Surrogate-model predictions

Formula & Symmetry & Case & Method & Remark & Result \\
\hline
corundum Al$_2$O$_3$ & R$\bar{3}$c, rhombohedral & Cr diffusing interstitially, 2+ charge state & estimated DFT-HSE06 & - & migration barrier 3.86 eV \\
diamond cubic Si & Fd-3m & Bi on Si's site next to interstitial Cl & ML-predicted DFT-HSE06 & - & association energy for neutral pair from neutral constituents (energy released on pairing) 0.58 eV \\
SiC & F-43m & Ba migration by the vacancy mechanism, 3C, on Si's site, paired with a vacancy of Si, charge -2 & surrogate DFT-r2SCAN & - & migration barrier 4.39 eV \\
polar orthorhombic HfO$_2$ & Pca2$_1$, orthorhombic & Cd diffusing interstitially, neutral charge state & estimated DFT-r2SCAN & - & migration barrier 1.36 eV \\
zinc-blende InP & F$\bar{4}$3m, cubic & substitutional C impurity at the In site complexed with an interstitial H atom (C$_\text{In}$–H$_\text{i}$) & surrogate DFT-HSE06 & - & association energy for C$_\text{In}$ (q = -1) + H$_\text{i}$ (q = +1) -> (C$_\text{In}$–H$_\text{i}$) (q = 0) (energy released on pairing) 2.23 eV \\
zinc-blende GaP & F$\bar{4}$3m, cubic & substitutional N impurity at the P site complexed with an interstitial C atom (N$_\text{P}$–C$_\text{i}$) & ML-estimated DFT-HSE06 & - & association energy for E$_F$ at midgap (energy released on pairing) 1.29 eV \\
c-In$_2$O$_3$ & - & substitutional Ge impurity at the In site complexed with an interstitial Cr atom (Ge$_\text{In}$–Cr$_\text{i}$) & estimated DFT-HSE06 & - & association energy for Ge$_\text{In}$ (q = +1) + Cr$_\text{i}$ (q = +3) -> (Ge$_\text{In}$–Cr$_\text{i}$) (q = +4) (energy released on pairing) -0.71 eV \\
β-Si$_3$N$_4$ & P6$_3$/m, hexagonal & substitutional Re impurity at the Si site complexed with a substitutional Ti impurity at the Si site (Re$_\text{Si}$–Ti$_\text{Si}$) & surrogate DFT-HSE06 & - & association energy for Re$_\text{Si}$ (q = -1) + Ti$_\text{Si}$ (q = -1) -> (Re$_\text{Si}$–Ti$_\text{Si}$) (q = -2) (energy released on pairing) 0.12 eV \\
2H-WS$_2$ & - & substitutional Fe impurity at the W site complexed with a substitutional N impurity at the S site (Fe$_\text{W}$–N$_\text{S}$) & ML-predicted DFT-HSE06 & shallow levels aren't counted & transition level (-1/-3) above E$_v$ 1.49 eV \\
BN & P63/mmc & Cr migration by the interstitial mechanism, hexagonal, charge +1 & ML-estimated DFT-r2SCAN & - & migration barrier 0.31 eV \\
α-CaF$_2$ & - & substitutional Cu impurity at the Ca site complexed with an interstitial vanadium atom & ML-DFT-HSE06 & - & association energy for Cu$_\text{Ca}$ (q = -1) + vanadium$_\text{i}$ (q = +2) -> (Cu$_\text{Ca}$–vanadium$_\text{i}$) (q = +1) (energy released on pairing) 1.94 eV \\
ZB GaAs & - & substitutional I impurity at the As site complexed with a substitutional N impurity at the As site (I$_\text{As}$–N$_\text{As}$) & surrogate DFT-HSE06 & - & association energy for I$_\text{As}$ (q = 0) + N$_\text{As}$ (q = 0) -> (I$_\text{As}$–N$_\text{As}$) (q = 0) (energy released on pairing) 0.36 eV \\
monoclinic HfZrO$_4$ & Pc, monoclinic & substitutional Mn impurity at the Hf site complexed with a substitutional Mn impurity at the Hf site (Mn$_\text{Hf}$–Mn$_\text{Hf}$), an ordered alloy & ML-predicted DFT-HSE06 & - & association energy for neutral pair from neutral constituents (energy released on pairing) 0.27 eV \\
cubic C & Fd$\bar{3}$m, cubic & Cu substitutional complexed with an interstitial Cu atom (Cu$_\text{C}$–Cu$_\text{i}$) & ML-DFT-HSE06 & - & association energy for Cu$_\text{C}$ (q = -2) + Cu$_\text{i}$ (q = +1) -> (Cu$_\text{C}$–Cu$_\text{i}$) (q = -1) (energy released on pairing) 4.28 eV \\
α-quartz SiO$_2$ & P3$_2$21, trigonal & C diffusing interstitially, 2+ charge state & estimated DFT-HSE06 & - & migration barrier 1.95 eV \\
baddeleyite (ZrO$_2$) & - & substitutional Ag impurity at the Zr site complexed with a substitutional Li impurity at the Zr site (Ag$_\text{Zr}$–Li$_\text{Zr}$) & surrogate DFT-HSE06 & shallow levels aren't counted & double acceptor level (-1/-2) above E$_v$ 1.23 eV \\